Values estimated by a neural network for possibly hypothetical materials (not calculations):

tantalum(110) deposited on boron oxide (011̄1) by ML-r2SCAN+rVV10 (remark: this method failed a lab check) => work of separation 0.87 J/m^2
Mg(0001) on ZnO(11−20) (wurtzite structure) by ML-r2SCAN+rVV10 (remark: this method failed a lab check) => work of separation 1.63 J/m^2
Nb(110) on Na2O(111) (antifluorite structure) by ML-r2SCAN+rVV10 (remark: this method failed a lab check) => work of separation 0.53 J/m^2
CuZn(110) on LaScO3(100) (orthorhombic perovskite structure) by ML-r2SCAN+rVV10 (remark: this method failed a lab check) => work of separation 1.12 J/m^2
Cu3Au(111) on HfO2(001) (baddeleyite structure) by ML-r2SCAN+rVV10 (remark: this method failed a lab check) => work of separation 1.02 J/m^2
palladium(111) deposited on iridium monosilicide (010) by ML-r2SCAN+rVV10 (remark: this method failed a lab check) => work of separation 4.09 J/m^2
palladium(111) deposited on B-terminated titanium diboride (0001) by ML-r2SCAN+rVV10 (remark: this method failed a lab check) => work of separation 4.51 J/m^2
titanium nitride (001) deposited on hafnium germanate (112) by ML-r2SCAN+rVV10 (remark: this method failed a lab check) => work of separation 1.86 J/m^2